# Predictions of a model fitted to DFT for possibly hypothetical materials

Crystal, Symmetry, Case, Method, Remark, Result
orthorhombic BiSn2Y10Sb2Se5, "Amm2, orthorhombic", -, ML-r²SCAN+rVV10, -, unscreened plasma frequency 3.1 eV
ZnMnTi(PO4)3, Cc, -, ML-r²SCAN+U, -, effective mass (holes) 2.5 m_0
Y3TaO6, P1, -, ML-DFT (r2SCAN), -, average electron effective mass 2.6 m_0
rhombohedral TiIn2ZnO6, "R3, rhombohedral", -, ML-DFT (r2SCAN), -, static ε_r 21
Ti5Si3 on β-Ga2O3(001), -, -, ML-DFT (r2SCAN), -, interfacial energy -1.4 J/m2
tetragonal Cu5Ti4, "I4/mmm, tetragonal", (301) slab, ML-RPBE, -, RPBE ΔE_ads(*N) -2.4 eV
trigonal Ag3ScHf6La3N13, "P-3m1, trigonal", (10-12) slab, ML-DFT (r2SCAN), -, ionization potential (IP) 3.7 eV
F-43m NiMnSb(100) on P-1 Te3SeO8(001), -, -, ML-r²SCAN+rVV10 with HSE06 band edges, this method failed a lab check, electron barrier height 1.3 eV
monoclinic Cd2Ca6Sr3S11, "Cc, monoclinic", -, ML-hybrid DFT (HSE06), -, high-frequency dielectric constant 4.7
"amorphous As-Ge-Te (32 at.% Ge and 31 at.% Te, balance As)", -, -, ML-r²SCAN+rVV10, a learned potential made the glass, mass per unit volume 5.2 g/cm³
rhombohedral NiVO3, "R-3, rhombohedral", "(01-12) slab, from the bulk band edges", ML-hybrid DFT (HSE06), -, ionization potential (IP) 6.1 eV
orthorhombic Sn5Co4, "Pnma, orthorhombic", (010) slab, ML-DFT (r2SCAN), -, work function Φ 4.4 eV
amorphous Si61C23H16 at 2.354 g/cm³, -, -, ML-r²SCAN+rVV10, a learned potential made the glass, formation energy per atom 0.2 eV atom⁻¹
tetragonal Au4La, "I4/mmm, tetragonal", "pair of Au_La and La_Au antisite defects, charge: 0", ML-DFT (r2SCAN), -, total energy change on exchanging the positions of two nearby atoms 2.7 eV
cubic La2O3 (lanthanum oxide), "Ia-3, cubic", Y_La, ML-r²SCAN with HSE06 band edges, further charges may be stable, donor level (+1/0) above E_v 0.5 eV
GaN–Ho0.6Ge0.4O1.7 interface, -, -, ML-r²SCAN with hybrid band edges, a learned potential made the glass; this method failed a lab check; 4f levels left out, "conduction band offset (CBO, barrier for electrons) 1.4 eV"
Ti2SnC, P63/mmc, (0001) surface, an ML model of the study of adsorption in HSE06+D4 (starting from r²SCAN's structures), -, E_ads(H) from HSE06+D4 -1.7 eV
Al0.875Ga0.125As0.8125P0.1875/ZnS0.125Se0.875 on GaAs0.875P0.125(110), -, -, ML-HSE06 with spin–orbit coupling, this method failed a lab check, VBM of Al0.875Ga0.125As0.8125P0.1875 relative to ZnS0.125Se0.875 0.6 eV
tetragonal In2GeTe, "I-42d, tetragonal", "(001) slab, from the bulk band edges", ML-hybrid DFT (HSE06), -, ionization potential (IP) 4.7 eV
PtCoO2/AlGaSb2(110) Schottky junction, -, -, ML-r²SCAN with HSE06 band edges, this method failed a lab check, electron barrier height 0.5 eV
hexagonal MgO2 (magnesium peroxide), "P-6m2, hexagonal", -, ML-DFT (r2SCAN), -, clamped-ion permittivity ε_∞ computed with the r2SCAN functional 2.9
N impurity in Au at T = 600 K, -, -, ML-DFT (r2SCAN), -, free energy change per solute atom on segregation from the bulk to grain boundaries -0.3 eV
Ba3Cu3RuS2O14, R-3m, -, ML-hybrid DFT (HSE06), -, predicted band gap E_g 2.0 eV
monoclinic WMg2Na3O6, "C2/m, monoclinic", -, ML-r²SCAN+U, without LO-TO splitting, ω_max(Γ) 699 cm^-1
NaSbF6, P63mc, "(10-10) surface, from the bulk band edges", ML-DFT (r2SCAN), -, ionization potential (IP) 10.7 eV
Ba8Hf2WN10, P1, -, ML-hybrid DFT (HSE06), -, predicted band gap E_g 2.2 eV
cubic Cu (copper), "Fm-3m, cubic", Ba as a dilute alloying solute, ML-DFT (r2SCAN), -, enthalpy of dissolution of the solute from its elemental form 4.3 eV
cubic Pt2La2O7, "Fd-3m, cubic", -, ML-hybrid DFT (HSE06), -, predicted band gap E_g 2.5 eV
SrSn0.75Zr0.25O3/LaIn0.5Al0.5O3 interface on a (001) Ba0.5Ca0.5Hf0.75Ge0.25O3 substrate, -, -, an ML model of a dielectric-dependent hybrid with spin–orbit coupling, this method failed a lab check, CBM of LaAl0.5In0.5O3 relative to SrZr0.25Sn0.75O3 1.3 eV
cubic Fe2Ag9Si2, "I-43m, cubic", -, "ML-r²SCAN, quasi-harmonic to first order", -, mean linear thermal expansion coefficient at 300 K from r2SCAN 20 ×10⁻⁶ K⁻¹
"amorphous Se-In-As (18 at.% In and 1 at.% As, balance Se)", -, -, ML-r²SCAN+rVV10, a learned potential made the glass, formation energy per atom -0.2 eV atom⁻¹
monoclinic Lu2Sr2O5, "P2/c, monoclinic", -, ML-hybrid DFT (HSE06), -, predicted band gap E_g 4.7 eV